Estimates, from a fitted model

Columns: ML-estimated band-gap energy [eV]; ML-estimated thermal conductivity [W/(m K)]; ML-estimated atomic volume [Å³]; ML-estimated bulk modulus [GPa]; ML-estimated enthalpy of formation [eV/atom]
P-3m1 Hf0.34Ti0.66Se2 is 0.17, 2.83, 22.7, 38.6, -1.3
YNaSe4O10 is 4.46, 1.30, 15.35, 32.7, -1.6
Sr5Au1.99Bi0.01O8 is 2.30, 2.50, 15.15, 103, -2.2
BaO1.98Se0.02 is 3.62, 1.84, 16.46, 79, -2.2
InSb2ClO4 is 2.79, 1.85, 16.35, 56, -1.6
Hg3SbSe4F is 1.90, 0.346, 25.0, 31.5, -0.48
Eu5Si2Sb6 is 0.52, 1.27, 31.2, 39.5, -0.9
Tl2SrGeS4 is 2.39, 0.59, 25.9, 29.6, -1.0
PbTe0.45As0.21Se0.14S0.2 is 0.29, 0.77, 29.8, 44.4, -0.35
TaAsO4 is 3.65, 2.29, 13.22, 75, -2.3
Cu2CdSe3.92GeS0.08 is 1.26, 1.90, 22.9, 65, -0.41
FeScBa2PO3 is 0.66, 2.09, 17.56, 83, -2.6
BiSmBa3S6 is 1.85, 0.59, 28.3, 48.6, -1.9
MoInRbCs4Cl12 is 2.18, 0.50, 31.9, 13.3, -1.8
Sc3Si5N9O is 3.97, 10.5, 10.97, 185, -1.7
K2LiGdCl6 is 5.93, 1.04, 26.5, 23.8, -2.4